According to ML-HSE06, Ca3Al2N4 (space group P-3m1, No. 164) has a predicted band gap of 2.76 eV.

According to ML-r²SCAN, a-Te-Ag (19 at.% Ag, balance Te) (remark: a learned potential made the glass) has a static dielectric constant of 40.6.

At the ML-r²SCAN+U level, Cd(OH)2 (space group Cm, No. 8) shows a shear modulus of 21.3 GPa.

At the ML-r²SCAN+rVV10 level, Mg3Be4P4S(10-11) surface (space group R-3m, No. 166) shows an ionization potential of 4.54 eV.

At the ML-r²SCAN+rVV10 level, P63/mmc Ti3Al(10-10) on Pna21 MgGeN2(010) (remark: this method failed a lab check) shows a work of separation of 3.47 J/m².

At the ML-r²SCAN level, Sc2Cu2Mg15 (space group R-3m) shows a plasma frequency of 3.62 eV.

At the ML-HSE06 level, a missing H atom in Cs2BeH4 (space group Pca21, No. 29) (remark: further charges may be stable) shows a transition level above valence band (+1/0) of 3.11 eV.

At the ML-r²SCAN+rVV10 level, SrGdCuSe3 (space group Pnma, No. 62) shows an electron effective mass of 0.72 m_e.